## Sc₃In/Ga₂AsSb(110)
ML-r2SCAN meta-GGA results
interface energy: -1.30 J/m²

## platinum dialuminide/aluminum antimonide (001)
ML-r2SCAN meta-GGA results
interface energy: 0.84 J/m²

## Au2Ga on BP(001)
ML-r2SCAN meta-GGA results
interface energy: 0.66 J/m²

## molybdenum monoboride/cadmium sulfide (000-1)
ML-r2SCAN meta-GGA results
interface energy: 1.57 J/m²

## PdIn/silicon(001), with segregated Cl
ML-r2SCAN meta-GGA results
interface energy: 0.57 J/m²

## rhenium monosilicide/4H-SiC(000-1)
ML-r2SCAN meta-GGA results
interface energy: 1.94 J/m²

## HfNi₂Ga/Ga₂AsSb(110)
ML-r2SCAN meta-GGA results
interface energy: 0.62 J/m²

## rhodium germanide/boron arsenide (110)
ML-r2SCAN meta-GGA results
interface energy: 1.31 J/m²

## zirconium monosilicide/boron arsenide (001)
ML-r2SCAN meta-GGA results
interface energy: 0.88 J/m²

## Ta₃B₄/InGaAs₂(001)
ML-r2SCAN meta-GGA results
interface energy: 1.67 J/m²

## Ta₂AlC/c-BN(110)
ML-r2SCAN meta-GGA results
interface energy: 3.00 J/m²

## AuAl2 on ZnS(110)
ML-r2SCAN meta-GGA results
interface energy: 0.70 J/m²

## vanadium diboride/c-BN(001)
ML-r2SCAN meta-GGA results
interface energy: 4.34 J/m²

## YRh5 on N-terminated diamond(001)
ML-r2SCAN meta-GGA results
interface energy: 2.72 J/m²

## Zr₃Ir/silicon(111)
ML-r2SCAN meta-GGA results
interface energy: -0.49 J/m²

## ZrOs/silicon(001), with segregated La
ML-r2SCAN meta-GGA results
interface energy: 0.40 J/m²